Estimates for ideal, clean interfaces

With estimated r2SCAN+rVV10, we obtain for SiO2(110) [I-42d]/SbI3(10-11) a work per unit area to separate the interface into two free surfaces of 1.07 J/m².
Calculations on Li3N(11-20)/Sr3GaN3(0001) with estimated r2SCAN+rVV10 yield a work per unit area to separate the interface into two free surfaces of 1.36 J/m².
With estimated r2SCAN+rVV10, we obtain for TiSi2(021) [Cmcm]/CsAuCl3(001) (remark: this method failed a lab check: work of separation) a work per unit area to separate the interface into two free surfaces of 0.31 J/m².
With estimated r2SCAN+rVV10, we obtain for hexagonal YSi2(10-10)/Ca3PN(110) (remark: this method failed a lab check: work of separation) a work per unit area to separate the interface into two free surfaces of 1.16 J/m².
With estimated r2SCAN+rVV10, we obtain for YZn(110)/Nb2Se3(10-1) a work per unit area to separate the interface into two free surfaces of 1.91 J/m².
Calculations on YPt2(110)/Bi2In4S9(100) with estimated r2SCAN+rVV10 (remark: this method failed a lab check: work of separation) yield a work per unit area to separate the interface into two free surfaces of 1.24 J/m².
With estimated r2SCAN+rVV10, we obtain for NbAs(101)/TaB2(10-11) a work per unit area to separate the interface into two free surfaces of 2.3 J/m².
Calculations on IrGe(011)/KPrO2(10-14) with estimated r2SCAN+rVV10 (remark: this method failed a lab check: work of separation) yield a work per unit area to separate the interface into two free surfaces of 1.08 J/m².
With estimated r2SCAN+rVV10, we obtain for MgB2(10-11)/TiN(100) a work per unit area to separate the interface into two free surfaces of 1.7 J/m².
Calculations on Ta5Si3(110)/BeF2(10-10) with estimated r2SCAN+rVV10 (remark: this method failed a lab check: work of separation) yield a work per unit area to separate the interface into two free surfaces of 1.28 J/m².
With estimated r2SCAN+rVV10, we obtain for NbGe2(10-10)/BaSnO3(100) (remark: this method failed a lab check: work of separation) a work per unit area to separate the interface into two free surfaces of 2.22 J/m².
Calculations on BaSnF6(10-10)/CaO2(001) with estimated r2SCAN+rVV10 yield a work per unit area to separate the interface into two free surfaces of 0.37 J/m².
With estimated r2SCAN+rVV10, we obtain for Ir4Si5(10-1)/Mg(10-10) a work per unit area to separate the interface into two free surfaces of 2.19 J/m².
With estimated r2SCAN+rVV10, we obtain for Im-3m Nb(110) on P6422 TaSi2(10-10) a work per unit area to separate the interface into two free surfaces of 4.74 J/m².
With estimated r2SCAN+rVV10, we obtain for Zr2Si(101)/ThTe(110) a work per unit area to separate the interface into two free surfaces of 2.2 J/m².
Calculations on I4/mcm Hf2Si(211) on I4/mcm Fe2B(101) with estimated r2SCAN+rVV10 yield a work per unit area to separate the interface into two free surfaces of 4.05 J/m².